Y10Ag3SnPt4 in P63/mmc by ML-r²SCAN -> predicted band gap 0.00 eV